Properties predicted by machine learning:

Zn3BeS4 in I-42m, Zn on S's site / ML-HSE06 (remark: further charges may be stable) / ε(0/+) − Ev: 2.23 eV
trichloroborane (BCl₃) in #176, V_Cl defect / ML-DD-RSH-CAM (remark: further charges may be stable) / ε(0/+) − Ev: 4.72 eV
Ba3(BO3)As in P63/mmc, Tb on Ba's site / ML-r2SCAN with HSE06 band edges (remark: further charges may be stable; 4f levels left out) / ε(0/+) − Ev: 2.15 eV
magnesium selenide (MgSe) in #225, F_Se defect / ML-r2SCAN with HSE06 band edges (remark: further charges may be stable) / ε(0/+) − Ev: 2.62 eV
BaGeTeO₆ in #188, F_O defect / ML-HSE06 (remark: further charges may be stable) / ε(0/+) − Ev: 3.79 eV
cadmium pyrovanadate (Cd₂V₂O₇) in #15, Vac_V defect / ML-HSE06 (remark: further charges may be stable) / ε(0/+) − Ev: 1.61 eV
MgZrO3 in Pnma, interstitial Zr / ML-r2SCAN with HSE06 band edges (remark: further charges may be stable) / ε(0/+) − Ev: 5.10 eV
Bi2O2(SeO4) in Ccce, C on O's site / ML-HSE06 (remark: further charges may be stable) / ε(0/+) − Ev: 2.08 eV
Fr₃IO₅ in #63, N_O defect / ML-HSE06 (remark: further charges may be stable) / ε(0/+) − Ev: 1.29 eV
Ca3Ti3H8C2N8 in Cmcm, Ho on Ca's site / ML-r2SCAN with HSE06 band edges (remark: further charges may be stable; 4f levels left out) / ε(0/+) − Ev: 1.60 eV
aluminum nitride (AlN) in #186, Ga_Al defect / ML-r2SCAN (remark: further charges may be stable) / ε(0/+) − Ev: 0.10 eV
Al₆Sr₅O₁₄ in #14, Y_Sr defect / ML-r2SCAN with HSE06 band edges (remark: further charges may be stable) / ε(0/+) − Ev: 5.24 eV